Machine-learning estimates, not calculations

estimated r²SCAN+rVV10 predicts that C2/m Ta2Te3(20-1) on P42/mnm MgF2(101) (remark: this method failed a lab check: work of separation) has a work of separation of 0.2 J m-2.

estimated r²SCAN+rVV10 gives FePt(001) on PbBrF(001) (remark: this method failed a lab check: work of separation) a work of separation of 0.8 J m-2.

estimated r²SCAN+rVV10 gives Mo3Si(100) on TaNi2(001) a work of separation of 4.9 J m-2.

estimated r²SCAN+rVV10 gives the Nb(110)–MoB2(10−14) (rhombohedral MoB2 structure) interface (remark: this method has passed no lab check, and failed one on pairs that react) a work of separation of 5.1 J m-2.

estimated r²SCAN+rVV10 predicts that Mo3Ga(110) on Na2Se(110) (remark: this method failed a lab check: work of separation) has a work of separation of 1.6 J m-2.

estimated r²SCAN+rVV10 predicts that YB2(10-11) on Mo5Si3(100) has a work of separation of 3.6 J m-2.

estimated r²SCAN+rVV10 predicts that Pnma P2O5(100) on Fd-3m ZnCr2O4(110) has a work of separation of 0.9 J m-2.

estimated r²SCAN+rVV10 predicts that Ti(0001) on LaSn3(100) has a work of separation of 3 J m-2.

estimated r²SCAN+rVV10 gives Zr3AlN(010) on Sn(101) a work of separation of 3.2 J m-2.

estimated r²SCAN+rVV10 gives tetragonal YSi2(001) on Dy(10-10) a work of separation of 2.8 J m-2.

estimated r²SCAN+rVV10 predicts that TaMoN(001) on Nb2Se(100) has a work of separation of 1.6 J m-2.

estimated r²SCAN+rVV10 gives the AgMg(110)–IrSi(011) (MnP structure) interface (remark: this method has passed no lab check, and failed one on pairs that react) a work of separation of 2.5 J m-2.

estimated r²SCAN+rVV10 predicts that the RuAl(110)–AlPO4(10−12) (berlinite structure) interface (remark: this method failed a lab check: a work of adhesion's change between two substrates) has a work of separation of 0.9 J m-2.

estimated r²SCAN+rVV10 predicts that the Sn(100)–Pt-terminated PtCoO2(0001) (delafossite structure) interface (remark: this method has passed no lab check, and failed one on pairs that react) has a work of separation of 4.1 J m-2.

estimated r²SCAN+rVV10 predicts that La2GeI2(0001) on AlSb(111)B has a work of separation of 0.2 J m-2.

estimated r²SCAN+rVV10 predicts that hexagonal NbN(10-10) on V8N(110) has a work of separation of 4.4 J m-2.